Estimates for ideal, clean interfaces

ML-r2SCAN+rVV10 gives I4/mmm NbGa3(101) on F-43m GaSb(110) (remark: this method failed a lab check: work of separation) a work of separation of 1.58 J/m².